formula & space group & functional & reflectance at 450 nm [%] \\
\hline
Sr$_{2}$YRh$_{9}$ & R$\bar{3}$m, #166 & ML-r²SCAN & 61 \\
La2Au6Ge & Fm-3m & ML-r²SCAN & 51 \\
YAu$_{2}$Ag & P4/mmm, #123 & ML-r²SCAN & 52 \\
SrNi$_{2}$Ge & R$\bar{3}$m, #166 & ML-r²SCAN & 47 \\